A fitted model's guesses for materials that may not exist

Task: estimate the ML-r2SCAN+rVV10 with HSE06 band edges result for monolayer SnS2 on VSe2 (remark: this method failed a lab check).
Answer: Schottky barrier Φ_n 0.35 eV

Q: What does ML-r2SCAN give for Cu in Au at 900 K?
A: The grain boundary segregation free energy is -0.16 eV.

Q: What does ML-r2SCAN+rVV10 with HSE06 band edges give for single-layer BiOI on a 1T-TaS2 electrode (remark: this method failed a lab check)?
A: The Schottky barrier Φ_n is 0.45 eV.

Task: estimate the ML-r2SCAN result for CaLa2WO7 [P21/c, monoclinic].
Answer: mean κ_lat at 300 K with no phonon–isotope scattering (r2SCAN phonon BTE) 2.29 W m⁻¹ K⁻¹

Q: What does ML-r2SCAN+rVV10 give for C26H18I2Rh2Pd [P-1, triclinic]?
A: The predicted energy gap is 1.38 eV.

Task: estimate the ML-r2SCAN+rVV10 result for AgGa(SO4)2(10-1) surface [C2/m, monoclinic].
Answer: specific surface energy 0.55 J/m2

Q: What does ML-r2SCAN give for Ni14P [C2/m, monoclinic]?
A: The predicted energy gap is 0.00 eV.

Task: estimate the ML-r2SCAN result for Ba4Cu2AsPO2 [P21/m, monoclinic].
Answer: formation energy per atom -1.64 eV/atom